Learned estimates of DFT results for known or invented materials.

ML-r²SCAN+rVV10 with HSE06 band edges run on cubic CaS(100) on top of orthorhombic Zn2SnO4(101) [spinel (111)] finished: valence-band offset (CaS minus Zn2SnO4) = 1.34 eV
ML-r²SCAN+rVV10 with HSE06 band edges run on trigonal BeF2(10-10) on top of orthorhombic Sr2Nb2O7(010) finished: valence-band offset (BeF2 minus Sr2Nb2O7) = -2.64 eV
ML-r²SCAN+rVV10 with HSE06 band edges run on I4/mcm RbN3(100) on I-42d SiO2(110) finished: valence-band offset (RbN3 minus SiO2) = 2.95 eV
ML-r²SCAN+rVV10 with HSE06 band edges run on rhombohedral B(11-20) on top of tetragonal CuGaSe2(110), lattice match 2 finished: valence-band offset (B minus CuGaSe2) = 0.82 eV
ML-r²SCAN+rVV10 with HSE06 band edges run on monoclinic LiTa3O8(110) on top of cubic ErNiSb(110) (remark: 4f levels left out) finished: valence-band offset (LiTa3O8 minus ErNiSb) = -4.46 eV
ML-r²SCAN+rVV10 with HSE06 band edges run on orthorhombic SrSnO3(001) on top of rhombohedral SbI3(01-12) finished: valence-band offset (SrSnO3 minus SbI3) = -2.03 eV
ML-r²SCAN+rVV10 with HSE06 band edges run on P63/mmc MoTe2(0001) on P42/mnm TiO2(101) finished: valence-band offset (MoTe2 minus TiO2) = 2.20 eV
ML-r²SCAN+rVV10 with HSE06 band edges run on rhombohedral CdCN2(01-12) on top of orthorhombic FeSi2(010) finished: valence-band offset (CdCN2 minus FeSi2) = -1.41 eV
ML-r²SCAN+rVV10 with HSE06 band edges run on orthorhombic Ba3P4(010) on top of rhombohedral RbLuO2(0001) finished: valence-band offset (Ba3P4 minus RbLuO2) = 0.36 eV
ML-r²SCAN+rVV10 with HSE06 band edges run on F-43m CuI(110) on Fd-3m Ge(110) finished: valence-band offset (CuI minus Ge) = -0.93 eV
ML-r²SCAN+rVV10 with HSE06 band edges run on tetragonal ZnSb2O6(101) on top of trigonal MgBe2N2(0001) finished: valence-band offset (ZnSb2O6 minus MgBe2N2) = -2.04 eV
ML-r²SCAN+rVV10 with HSE06 band edges run on Pm-3m Rb3AuO(110) on I-42d CuGaS2(110), fit 3 finished: valence-band offset (Rb3AuO minus CuGaS2) = 1.33 eV